Estimates from a network trained on simulations for possibly hypothetical materials (not first-principles results)

When tetragonal NAlGe (space group P4/nmm) is calculated with ML-DFT (r2SCAN), the ρ_0λ along the best axis is 13.9 ×10⁻¹⁶ Ω m².

When orthorhombic La4Pd3Cu (space group Pca2_1) is calculated with ML-DFT (r2SCAN), the ρ_0λ along the best axis is 14.7 ×10⁻¹⁶ Ω m².

We ran ML-r²SCAN+rVV10 on orthorhombic TiCu3P2 (space group Pmn2_1) and found that its ρ_0λ along the best axis is 20.5 ×10⁻¹⁶ Ω m².

We ran ML-DFT (r2SCAN) on rhombohedral Y5S4 (space group R-3m) and found that its ρ_0λ along the best axis is 22.6 ×10⁻¹⁶ Ω m².

When orthorhombic TiNi4Al3 (space group Pmmm) is calculated with ML-DFT (r2SCAN), the ρ_0λ along the best axis is 9.0 ×10⁻¹⁶ Ω m².

When tetragonal V2CoPd (space group P4/mmm) is calculated with ML-DFT (r2SCAN), the ρ_0λ along the best axis is 8.1 ×10⁻¹⁶ Ω m².

We ran ML-DFT (r2SCAN) on HfPt2Ag (space group P4/mmm) and found that its ρ_0λ along the best axis is 11.9 ×10⁻¹⁶ Ω m².

When ScCoRh4In2 (space group P4/mmm) is calculated with ML-DFT (r2SCAN), the ρ_0λ along the best axis is 31.6 ×10⁻¹⁶ Ω m².

We ran ML-DFT (r2SCAN) on tetragonal O14LiZn (space group P4/mmm) and found that its ρ_0λ along the best axis is 54.7 ×10⁻¹⁶ Ω m².

When tetragonal Li2TaCoNi2Pt (space group I4mm) is calculated with ML-DFT (r2SCAN), the ρ_0λ along the best axis is 19.0 ×10⁻¹⁶ Ω m².

When monoclinic Mg35Se (space group Cm) is calculated with ML-DFT (r2SCAN), the ρ_0λ along the best axis is 18.0 ×10⁻¹⁶ Ω m².

When Ti5Te4 (space group I4/m) is calculated with ML-DFT (r2SCAN), the ρ_0λ along the best axis is 36.5 ×10⁻¹⁶ Ω m².

We ran ML-DFT (r2SCAN) on tetragonal Sc2Ta2O5Se2 (space group I4/mmm) and found that its ρ_0λ along the best axis is 19.1 ×10⁻¹⁶ Ω m².

We ran ML-DFT (r2SCAN) on monoclinic TiIn10FeSn6Sb6 (space group P2/m) and found that its ρ_0λ along the best axis is 27.4 ×10⁻¹⁶ Ω m².

We ran ML-r²SCAN+rVV10 on hexagonal Sc3S5 (space group P6_3/mcm) and found that its ρ_0λ along the best axis is 17.9 ×10⁻¹⁶ Ω m².

When orthorhombic La2Sn5 (space group Cmmm) is calculated with ML-DFT (r2SCAN), the ρ_0λ along the best axis is 18.7 ×10⁻¹⁶ Ω m².

We ran ML-DFT (r2SCAN) on orthorhombic YHf2Zn4Si4 (space group Immm) and found that its ρ_0λ along the best axis is 16.6 ×10⁻¹⁶ Ω m².

We ran ML-DFT (r2SCAN) on hexagonal La4InGa7Ag4Au4 (space group P6_3/mmc) and found that its ρ_0λ along the best axis is 15.4 ×10⁻¹⁶ Ω m².

We ran ML-DFT (r2SCAN) on tetragonal TbZn4Ni2 (space group P4_2/mnm) and found that its ρ_0λ along the best axis is 9.9 ×10⁻¹⁶ Ω m².

We ran ML-DFT (r2SCAN) on F2Cu2Zn3 (space group C2/m) and found that its ρ_0λ along the best axis is 10.6 ×10⁻¹⁶ Ω m².

We ran ML-r²SCAN+rVV10 on MoHfTe4 (space group P2/m) and found that its ρ_0λ along the best axis is 43.9 ×10⁻¹⁶ Ω m².

We ran ML-DFT (r2SCAN) on tetragonal Y5Pt2Au (space group I4/mcm) and found that its ρ_0λ along the best axis is 23.8 ×10⁻¹⁶ Ω m².

We ran ML-DFT (r2SCAN) on triclinic Ta2Nb2CrFeNiW (space group P1) and found that its ρ_0λ along the best axis is 16.1 ×10⁻¹⁶ Ω m².

We ran ML-DFT (r2SCAN) on orthorhombic La3Ir4Ni4 (space group Immm) and found that its ρ_0λ along the best axis is 17.7 ×10⁻¹⁶ Ω m².

When hexagonal Ti9Mo4B (space group P6_3/mmc) is calculated with ML-DFT (r2SCAN), the ρ_0λ along the best axis is 22.0 ×10⁻¹⁶ Ω m².

When trigonal Ni10GeSb6 (space group P-31m) is calculated with ML-DFT (r2SCAN), the ρ_0λ along the best axis is 13.3 ×10⁻¹⁶ Ω m².

We ran ML-DFT (r2SCAN) on orthorhombic HfZrRhCu (space group Amm2) and found that its ρ_0λ along the best axis is 13.0 ×10⁻¹⁶ Ω m².

We ran ML-DFT (r2SCAN) on rhombohedral Na5CaScTe3 (space group R-3m) and found that its ρ_0λ along the best axis is 41.9 ×10⁻¹⁶ Ω m².

We ran ML-r²SCAN+rVV10 on rhombohedral TiSnTe2 (space group R-3m) and found that its ρ_0λ along the best axis is 16.6 ×10⁻¹⁶ Ω m².

When MgPtAs5 (space group P4/mmm) is calculated with ML-DFT (r2SCAN), the ρ_0λ along the best axis is 14.0 ×10⁻¹⁶ Ω m².

When ZrCo6Zn5 (space group Cmmm) is calculated with ML-DFT (r2SCAN), the ρ_0λ along the best axis is 14.8 ×10⁻¹⁶ Ω m².

We ran ML-DFT (r2SCAN) on tetragonal SrMnPdGa2 (space group I-4m2) and found that its ρ_0λ along the best axis is 15.9 ×10⁻¹⁶ Ω m².